Output of a DFT surrogate for materials that may not exist (not first-principles results).

We ran ML-HSE06 hybrid DFT on K2CdSbH in P21/m and found that its estimated least direct gap with spin-orbit coupling is 1.83 eV.

We ran ML-HSE06 hybrid DFT on Ca<sub>3</sub>LaTa<sub>3</sub>N<sub>8</sub> in P-1 and found that its estimated least direct gap with spin-orbit coupling is 1.53 eV.

When K2LiIrBr6 in P-3m1 is calculated with ML-r²SCAN+rVV10, the estimated least direct gap with spin-orbit coupling is 1.86 eV.

When Gd<sub>7</sub>Mg<sub>2</sub>Ti<sub>6</sub>O<sub>24</sub> in Cm is calculated with ML-HSE06 hybrid DFT, the estimated least direct gap with spin-orbit coupling is 1.84 eV.

We ran ML-HSE06 hybrid DFT on Ca<sub>3</sub>Al<sub>2</sub>Ge<sub>6</sub>N<sub>12</sub> in P6<sub>3</sub>mc and found that its estimated least direct gap with spin-orbit coupling is 3.42 eV.

When Bi2Se2S in P21/m is calculated with ML-r²SCAN+rVV10, the estimated least direct gap with spin-orbit coupling is 0.63 eV.

We ran ML-HSE06 hybrid DFT on CaCdPo<sub>2</sub> in R3m and found that its estimated least direct gap with spin-orbit coupling is 0.47 eV.

We ran ML-HSE06 hybrid DFT on C<sub>24</sub>H<sub>20</sub>Br<sub>2</sub>N<sub>4</sub>O<sub>10</sub> in P-1 and found that its estimated least direct gap with spin-orbit coupling is 3.04 eV.